Machine-learning estimates, not calculations

Within estimated HSE06, the nearest-neighbour configuration of an interstitial H atom and a single Li interstitial in zinc-blende GaAs is found to have a binding energy when E_F lies at the valence band's top of -0.23 eV.

A Mn atom at an interstitial site paired with an extra, interstitial Ni atom in diamond-cubic Ge in Fd-3m was studied in estimated HSE06 (remark: shallow levels aren't counted), where its (+1/0) level measured from the valence band maximum equals 0.57 eV.

A complex of C in place of one O atom and an O_i interstitial in corundum (Al2O3) was studied in ML-HSE06 (remark: shallow levels aren't counted), where its thermodynamic charge transition level (0/-1) from the valence band equals 4.85 eV.

Within ML-predicted HSE06, a B atom occupying a Cd site next to a Cl atom at an interstitial site in zinc-blende CdTe in F-43m (remark: shallow levels aren't counted) is found to have a transition level above valence band (+2/0) of 0.28 eV.

Within estimated HSE06, K occupying one Ga site as a nearest neighbour of the Te-on-O substitution in beta-Ga2O3 in C2/m is found to have a fixed-charge binding energy (q = +3) of 3.78 eV.

Ca on Si's site next to interstitial F in quartz (SiO2) in P3221 was studied in surrogate HSE06, where its binding energy at E_F = the valence band's top equals 1.36 eV.

Substitutional Zr on the La site and substitutional Ag on the La site on neighbouring sites in rhombohedral LaAlO3 was studied in estimated HSE06 (remark: shallow levels aren't counted), where its transition level above valence band (+1/0) equals 0.65 eV.

Within ML-estimated HSE06, La at a site normally held by Hf paired with P at a site normally held by Zr at nearest-neighbour distance in Hf0.5Zr0.5O2 in hafnia's polar orthorhombic form, with Hf and Zr in alternate (001) planes is found to have a binding energy (positive if they attract) (Fermi level at the host's own trapped hole's level) of 0.57 eV.

Within ML-predicted HSE06, interstitial Cl with interstitial Cl as its nearest neighbour in diamond (C) (remark: shallow levels aren't counted) is found to have a ε(0/-1) referenced to the valence band edge of 4.77 eV.

Within ML-HSE06, the Na_Si-F_i pair in sinoite (Si2N2O) (remark: shallow levels aren't counted) is found to have a charge transition level (-1/-2) below the conduction band minimum of 4.44 eV.

Within ML-estimated HSE06, diffusing As interstitials in charge state +3 in garnet Y3Al5O12 is found to have a migration barrier of 1.31 eV.

A complex of the Cl interstitial and the Ag-on-Al substitution at nearest-neighbour separation in wurtzite AlN was studied in ML-estimated HSE06 (remark: shallow levels aren't counted), where its 0/-1 charge-state transition energy above the VBM equals 1.65 eV.

W interstitial, q = +6 in InP in F-43m (zinc-blende) was studied in estimated r2SCAN, where its diffusion barrier equals 2.72 eV.

Within ML-HSE06, In on the C site paired with Se at a C site in 4H-SiC in P63mc is found to have a charge-conserving binding energy for In_C(-1) + Se_C(+2) → In_C–Se_C(+1) of 0.83 eV.

Within ML-estimated HSE06, the B_Mg-Nb_Mg pair in MgO in Fm-3m (remark: shallow levels aren't counted) is found to have a transition level above valence band (0/-1) of 6 eV.

A complex of Te in place of one Si atom and a Na_i interstitial in diamond cubic Si in Fd-3m was studied in surrogate HSE06, where its neutral-state association energy equals 0.41 eV.

Within surrogate HSE06, a nearest-neighbor pair of a Co interstitial and Mg in place of one Hf atom in monoclinic HfO2 in P21/c (remark: shallow levels aren't counted) is found to have a thermodynamic -1/-2 level above the valence band of 4.62 eV.

S migration by the interstitial mechanism in La2O3 in P-3m1 (hexagonal, charge 0) was studied in estimated r2SCAN, where its kinetic barrier to long-range diffusion equals 0.93 eV.

Within ML-HSE06, a nearest-neighbor pair of an extra, interstitial C atom and Na in place of one Y atom in bixbyite Y2O3 (remark: shallow levels aren't counted) is found to have an energy of the -3/-4 transition above the valence band top of 4.76 eV.

Within ML-estimated HSE06, one W atom in place of a host Zr atom next to a single Cl interstitial in monoclinic ZrO2 in P21/c (remark: shallow levels aren't counted) is found to have a transition level below conduction band (-1/-2) of 0.39 eV.

Within estimated HSE06, a complex of a V_Ge vacancy and interstitial K in zinc-blende SiGe in F-43m (an ordered alloy) is found to have a binding energy (positive if they attract) (Fermi level at the valence band's top) of 0.75 eV.

The B_Si-V_Si complex in β-Si3N4 was studied in estimated HSE06 (remark: shallow levels aren't counted), where its transition level above valence band (-3/-4) equals 3.55 eV.

Within surrogate HSE06, the C_In-C_In pair in In0.5Ga0.5As, with In and Ga in alternate (001) planes (the real alloy is mostly random) is found to have a binding energy for C_In(+1) + C_In(+1) + 2 e⁻ → C_In–C_In(0) of 0.18 eV.

Zr on Ga's site next to a vacancy of Ga in crystalline InGaZnO4, with Ga and Zn ordered in rows was studied in ML-HSE06, where its pair binding energy for a Fermi level at the valence band's top equals 0.63 eV.